Parameter used for Dy2Mn3Ni9P7 — ML-estimated atomic volume Ω: 12.82 Å³
Parameter used for Br3OV — ML-estimated fusion temperature: 360 kelvins
Parameter used for AuMgMn — ML-estimated Debye temperature: 286 K
Parameter used for Co4NaSb12 — ML-estimated bulk modulus: 105 GPa
Parameter used for HfSb — ML-estimated formation enthalpy: -0.72 eV atom⁻¹
Parameter used for Nd2.25Y0.75Ga5O12 — ML-estimated thermal conductivity κ: 5.2 W/(m K)
Parameter used for CCa2OsSi — ML-estimated C11: 130 gigapascals
Parameter used for BrCo (space group No. 216) — ML-estimated bulk modulus: 26.4 GPa